Estimates for ideal, clean interfaces

formula	method	remark	work of separation [J m⁻²]
hexagonal Re(10-10)/monoclinic Pb2O3(10-1)	ML-r²SCAN+rVV10	this method failed a lab check: work of separation	3.54
body-centered cubic Na(110)/rhombohedral PdCoO2(01-12)	ML-r²SCAN+rVV10	-	1.51
Pm-3m LiTl(100) on R-3c LaAlO3(10-14)	ML-r²SCAN+rVV10	this method failed a lab check: work of separation	1.09
P-6m2 MoP(10-11) on Pnma YF3(010)	ML-r²SCAN+rVV10	this method failed a lab check: work of separation	0.74
cubic LaNi2(100)/orthorhombic HfSi2(001)	ML-r²SCAN+rVV10	-	3.08
tetragonal CuInSe2(110)/cubic CsPbBr3(110)	ML-r²SCAN+rVV10	-	0.34
trigonal Rb2PtC2(10-10)/normal spinel MgIn2S4(100)	ML-r²SCAN+rVV10	-	0.54
Pnma Pt3Ge2(100) on I4/m Hf5Te4(100)	ML-r²SCAN+rVV10	-	1.75